crystal  space group  case  method  remark  result
GaCuO2  P21/m  O vacancy, in the growth that favours it most  ML-r2SCAN+rVV10 with HSE06 band edges  further charges may be stable  defect formation energy with E_F halfway between the VBM and CBM 2.86 eV
(201)-oriented K2Y4Sn11S23 surface  C2/m, no. 12  -  ML-r2SCAN+rVV10  -  valence band maximum below the vacuum level 5.04 eV
Ca2La6Th27P6  Fm-3m, no. 225  -  ML-r2SCAN meta-GGA  -  ρ(300 K) 88 uOhm cm
LiScPdGe  Pm  -  ML-r2SCAN meta-GGA  -  E_f -0.80 eV/atom